Properties predicted by machine learning for real and hypothetical materials.

When the zirconium nickel silicide Zr3Ni6Si5 [Pmmn] is calculated with ML-DFT (r2SCAN), the shear modulus G is 99 GPa. When the barium palladium platinum oxide Ba6Pd2PtO12 [Pma2] is calculated with ML-r2SCAN+rVV10, the shear modulus G is 44.5 GPa. When BeIn2Ge3OsPt2 [P4mm] is calculated with ML-DFT (r2SCAN), the shear modulus G is 59 GPa. We ran ML-DFT (r2SCAN) on MnTeS [P-1] and found that its shear modulus G is 12.8 GPa. When La5Ge3As [P63/mcm] is calculated with ML-DFT (r2SCAN), the shear modulus G is 33.7 GPa. We ran ML-DFT (r2SCAN) on Ba9La2Ga16Sb3Pd [R-3m] and found that its shear modulus G is 27.8 GPa. We ran ML-DFT (r2SCAN) on Ta16V8Ga3 [I4/mmm] and found that its shear modulus G is 65 GPa. We ran ML-DFT (r2SCAN) on the La-Cu-Re-Ru compound La3Cu11ReRu3 [I4/mmm] and found that its shear modulus G is 42.8 GPa.